Every entry in this file is a machine-learned estimate of what the listed functional would return, not a calculated or measured result. Some random noise has been added.

For C at a site normally held by Ge at the interface between tungsten disilicide and germanium (110) (remark: an idealized interface), the segregation energy (negative when the best interface site is more stable than a site inside the semiconductor) at the ML-estimated DFT-r2SCAN level of theory is -0.9 eV.
The value we adopt for the ML-estimated DFT-r2SCAN segregation energy (final minus initial energy as the dopant leaves the semiconductor interior for the best interface site) of Mg at a site normally held by Ge at the Hf₅Ge₃/germanium (111) interface (remark: an idealized interface) is -1.6 eV.
The minimum segregation energy (interface minus semiconductor interior, at the most favourable site) for the Mo interstitial at an interface site in the La₀.₈Si₀.₂O₁.₆/silicon (100) stack (remark: an idealized interface; a learned potential made the glass), according to ML-estimated DFT-r2SCAN, is -0.1 eV.
ML-estimated DFT-r2SCAN interface segregation energy (lowest-energy interface site minus semiconductor bulk site) for a single Hf interstitial at the interface that silicon (110) forms with Nb₃Ga₂ (remark: an idealized interface): about -3.6 eV.
With ML-estimated DFT-r2SCAN, the dopant segregation energy (positive if the dopant prefers the semiconductor interior to every interface site) for interstitial Ag where Au₂Ga meets silicon (110) (remark: an idealized interface) is -2.3 eV.
